Crystal	Theory	Remark	Result
4H-SiC channel with an In0.8Y0.2O1.5 dielectric	ML-r2SCAN with hybrid band edges	a learned potential made the glass; this method failed a lab check	conduction-edge offset (In0.8Y0.2O1.5 relative to 4H-SiC) -1.85 eV
4H-SiC channel with a B0.9Si0.1O1.13N0.28 dielectric	ML-r2SCAN with hybrid band edges	a learned potential made the glass; this method failed a lab check	conduction-edge offset (B0.9Si0.1O1.13N0.28 relative to 4H-SiC) 3.55 eV
indium phosphide channel with a Hf0.9Sc0.1O1.67N0.19 dielectric	ML-r2SCAN with hybrid band edges	a learned potential made the glass; this method failed a lab check	conduction-edge offset (Hf0.9Sc0.1O1.67N0.19 relative to InP) 2.41 eV
SiGe3 channel with a niobium pentoxide dielectric	ML-r2SCAN with hybrid band edges	a learned potential made the glass; this method failed a lab check	conduction-edge offset (Nb2O5 relative to SiGe3) 0.63 eV
amorphous AlTmO3 on 4H-SiC	ML-r2SCAN with hybrid band edges	a learned potential made the glass; this method failed a lab check; 4f levels left out	conduction-edge offset (AlTmO3 relative to 4H-SiC) 0.70 eV
gallium arsenide channel with an Er0.7Zn0.3O1.35 dielectric	ML-r2SCAN with hybrid band edges	a learned potential made the glass; this method failed a lab check; 4f levels left out	conduction-edge offset (Er0.7Zn0.3O1.35 relative to GaAs) 1.20 eV
4H-SiC channel with a Ta0.7Sr0.3O2.05 dielectric	ML-r2SCAN with hybrid band edges	a learned potential made the glass; this method failed a lab check	conduction-edge offset (Ta0.7Sr0.3O2.05 relative to 4H-SiC) 0.33 eV
amorphous Tm0.6Hf0.4O1.7 on GaN	ML-r2SCAN with hybrid band edges	a learned potential made the glass; this method failed a lab check; 4f levels left out	conduction-edge offset (Tm0.6Hf0.4O1.7 relative to GaN) 1.67 eV
4H-SiC channel with a Zr0.4Ti0.6O2 dielectric	ML-r2SCAN with hybrid band edges	a learned potential made the glass; this method failed a lab check	conduction-edge offset (Ti0.6Zr0.4O2 relative to 4H-SiC) -0.26 eV
silicon channel with an Al0.9Tb0.1O1.5 dielectric	ML-r2SCAN with hybrid band edges	a learned potential made the glass; this method failed a lab check; 4f levels left out	conduction-edge offset (Al0.9Tb0.1O1.5 relative to Si) 1.61 eV
indium antimonide channel with a Zn0.9Ta0.1O0.7N0.3 dielectric	ML-r2SCAN with hybrid band edges	a learned potential made the glass; this method failed a lab check	conduction-edge offset (Zn0.9Ta0.1O0.7N0.3 relative to InSb) 1.06 eV
amorphous Nb0.8Be0.2O2.2 on InAlAs2	ML-r2SCAN with hybrid band edges	a learned potential made the glass; this method failed a lab check	conduction-edge offset (Nb0.8Be0.2O2.2 relative to InAlAs2) 0.40 eV
4H-SiC channel with a tantalum pentoxide dielectric	ML-r2SCAN with hybrid band edges	a learned potential made the glass; this method failed a lab check	conduction-edge offset (Ta2O5 relative to 4H-SiC) 0.35 eV
4H-SiC channel with an Er0.6Zr0.4O1.7 dielectric	ML-r2SCAN with hybrid band edges	a learned potential made the glass; this method failed a lab check; 4f levels left out	conduction-edge offset (Er0.6Zr0.4O1.7 relative to 4H-SiC) 0.26 eV
gallium nitride channel with an Y2Mg2O5 dielectric	ML-r2SCAN with hybrid band edges	a learned potential made the glass; this method failed a lab check	conduction-edge offset (Y2Mg2O5 relative to GaN) 1.17 eV
gallium nitride channel with a Dy0.7Ca0.3O1.35 dielectric	ML-r2SCAN with hybrid band edges	a learned potential made the glass; this method failed a lab check; 4f levels left out	conduction-edge offset (Dy0.7Ca0.3O1.35 relative to GaN) 1.27 eV